Surrogate-model predictions

Q: What does ML-predicted HSE give for a Nb(Zn)-N(i) pair in zinc-blende ZnSe (F-43m)?
A: The binding energy (Nb(Zn)^+ + N(i)^0 -> (Nb(Zn)–N(i))^+, > 0 is attractive) is 0.46 eV.

Q: What does surrogate HSE give for a Cl(C)-S(C) pair in 4H-SiC (remark: shallow levels aren't counted)?
A: The (5+/4+) charge transition level above the VBM is 1.02 eV.

Q: What does ML-r²SCAN give for v(Ta)-mediated Ga(Ta) diffusion in bcc Ta?
A: The migration barrier is 0.91 eV.

Task: estimate the ML-estimated HSE result for As on In's site next to B on In's site in zinc-blende InP (F-43m) (remark: shallow levels aren't counted).
Answer: (2+/+) charge transition level above the VBM 0.58 eV

Q: What does surrogate HSE give for Ba on Al's site next to C on O's site in α-Al2O3 (R-3c) (remark: shallow levels aren't counted)?
A: The (3+/+) charge transition level above the VBM is 2.49 eV.

Q: What does ML-HSE give for a B(Ga)-Ni(Ga) pair in cubic GaAs?
A: The binding energy (neutral defects, > 0 is attractive) is -0.01 eV.

Task: estimate the ML-HSE result for Be on Hf's site next to Ta on Hf's site in HfO2 (Pca21) (remark: shallow levels aren't counted).
Answer: (5-/6-) charge transition level above the VBM 5.84 eV

Task: estimate the estimated HSE result for P on O's site next to Sc on Sr's site in tetragonal SrTiO3 (I4/mcm) (remark: shallow levels aren't counted).
Answer: (2+/0) charge transition level above the VBM 2.13 eV